Estimates for ideal, clean interfaces

Pb(001)/Ti2N(101) (anti-rutile type) interface; ML-r2SCAN+rVV10 (remark: this method has passed no lab check, and failed one on pairs that react); reversible work per unit area to separate the interface into two free surfaces 1.83 J/m2